# Surrogate-model predictions (not calculations)

When WRu2Ir in Amm2 is calculated with ML-r²SCAN, the wavelength (dip in reflectance) is 674 nm. We ran ML-r²SCAN on Bi₂Cu₂MgY in C2/c and found that its wavelength (dip in reflectance) is 532 nm. When Co₉Mn₃Th in I4̄m2 is calculated with ML-r²SCAN, the wavelength (dip in reflectance) is 483 nm. When LaMg5Ga6 in Immm is calculated with ML-r²SCAN, the wavelength (dip in reflectance) is 493 nm. We ran ML-r²SCAN on BaGeF in Cmcm and found that its wavelength (dip in reflectance) is 478 nm. When Zn₈Mg₁₈Ba in P6₃/m is calculated with ML-r²SCAN, the wavelength (dip in reflectance) is 574 nm. When Zn₄Pt₂Mg₃ in P3̄m1 is calculated with ML-r²SCAN, the wavelength (dip in reflectance) is 477 nm. When RhTiCrP in F4̄3m is calculated with ML-r²SCAN, the wavelength (dip in reflectance) is 491 nm. We ran ML-r²SCAN on RhIrCu₄CrTa in P3m1 and found that its wavelength (dip in reflectance) is 558 nm. When RuZr₃Al₃Te₂ in P6̄m2 is calculated with ML-r²SCAN, the wavelength (dip in reflectance) is 465 nm. We ran ML-r²SCAN on Mg₅Au₆Ag in Cmmm and found that its wavelength (dip in reflectance) is 694 nm. We ran ML-r²SCAN on Al₂InSc₅ in I4/mcm and found that its wavelength (dip in reflectance) is 445 nm. When Hf₇SiPd₂Rh₄ in Imm2 is calculated with ML-r²SCAN, the wavelength (dip in reflectance) is 430 nm. We ran ML-r²SCAN on CeC in Fm-3m and found that its wavelength (dip in reflectance) is 467 nm. We ran ML-r²SCAN on La₂Te in P4/nmm and found that its wavelength (dip in reflectance) is 436 nm. We ran ML-r2SCAN+rVV10 on Sc₄Y₂Te₃C₆ in I4/mmm and found that its wavelength (dip in reflectance) is 529 nm. We ran ML-r2SCAN+rVV10 on ScYAsS in R3m and found that its wavelength (dip in reflectance) is 683 nm. When MgIrRuGe in F4̄3m is calculated with ML-r²SCAN, the wavelength (dip in reflectance) is 656 nm. We ran ML-r²SCAN on ZrNiRhP in I-4m2 and found that its wavelength (dip in reflectance) is 530 nm. When Al₃Pd₃Y₂Sr in Amm2 is calculated with ML-r²SCAN, the wavelength (dip in reflectance) is 491 nm. When Ga12Ni6PdPt2 in P4/nmm is calculated with ML-r²SCAN, the wavelength (dip in reflectance) is 528 nm. We ran ML-r²SCAN on PtSr₂ in C2/m and found that its wavelength (dip in reflectance) is 431 nm. We ran ML-r²SCAN on Ba3CrSn in Pm-3m and found that its wavelength (dip in reflectance) is 486 nm. When AuAg₅Se₂O₂ in C2/m is calculated with ML-r²SCAN, the wavelength (dip in reflectance) is 545 nm.